| Compound | Symmetry | Theory | ε_2^inter(1.5 eV) |
|---|---|---|---|
| monoclinic CuRhHf2 | C2/m, monoclinic | ML-DFT (r2SCAN) | 27.2 |